# ML estimates for known or invented materials (not simulated directly)

- TiC/AlSb(001): ML-r2SCAN with HSE06 band edges (remark: this method failed a lab check) E_c − E_F at the interface 0.78 eV
- NpFe4Te3As2Se6 in P-1: ML-r2SCAN heat of formation -0.38 eV atom⁻¹